These calculated values have been blurred a little, so none is exact

| formula | symmetry | system | theory | remark | result |
|---|---|---|---|---|---|
| tetragonal SrTiO3 | - | nearest-neighbor pair of a missing Ti atom and the O vacancy | approximate HSE06 | sensitive to the host's soft mode; the perfect host can distort, which the reference lacks; the host may rearrange around v_O–v_Ti(+1) | E(+1/-2) − E_VBM 1.62 eV |
| wurtzite AlN | - | nearest-neighbor pair of an Y_Al substitution and Y on the Al site | approximate HSE06 | - | thermodynamic charge transition level (0/-1) from the valence band 5.44 eV |
| zinc-blende SiGe | F-43m | nearest-neighbor pair of a F interstitial and C substituting for Si, an ordered alloy | approximate HSE06 | C_Si–F_i(-1) can rearrange into a lower defect; C_Si(0) can rearrange into a lower defect; F_i can rearrange into a lower defect | binding energy (positive if they attract) (C_Si(0) + F_i(-1) → C_Si–F_i(-1)) -0.32 eV |
| diamond cubic Si | Fd-3m | Co_i defect adjacent to one C atom in place of a host Si atom | approximate HSE06 | - | reaction energy gain for C_Si(0) + Co_i(+1) → C_Si–Co_i(+1) -0.67 eV |
| C | Fd-3m | substitutional As on the C site and the C_i defect side by side | approximate HSE06 | - | reaction energy gain for As_C(0) + C_i(-1) → As_C–C_i(-1) 5.09 eV |
| 4H-SiC | - | Be_Si-H_i complex | approximate HSE06 | - | stabilization energy of the pair in Be_Si(-2) + H_i(+1) → Be_Si–H_i(-1) 3.21 eV |
| α-quartz SiO2 | - | nearest-neighbor pair of N on the O site and B at a Si site | approximate HSE06 | - | binding energy associated with B_Si(-1) + N_O(0) → B_Si–N_O(-1) 0.03 eV |
| SnO | P4/nmm | interstitial C diffusion, tetragonal, charge -2 | approximate r2SCAN | In r2SCAN a form with the displaced host atom further from the guest, or the host further rearranged, lies up to 0.8 eV below the lowest compact form | migration barrier (within the (0 0 1) plane) 1.41 eV |
| monoclinic HfO2 | - | complex of Sn occupying one Hf site and substitutional S on the O site at nearest-neighbour separation | approximate HSE06 | a level of S_O–Sn_Hf may be missing | complex binding energy for total charge +4 0.35 eV |
| wurtzite GaN | P63mc | nearest-neighbour pair of one Al atom in place of a host Ga atom and a single N interstitial | approximate HSE06 | - | charge-conserving binding energy for Al_Ga(0) + N_i(+2) → Al_Ga–N_i(+2) 0.08 eV |
| α-Al2O3 | - | nearest-neighbor pair of nitrogen substituting for oxygen and carbon in place of one oxygen atom | approximate HSE06 | the host may rearrange around C_O–N_O(+3) | +3/+2 level relative to the VBM 1.85 eV |
| InGaZnO4 | P2/m | nearest-neighbor pair of a F_i interstitial and F substituting for O, an ordered alloy | approximate HSE06 | - | transition level above valence band (+1/0) 0.29 eV |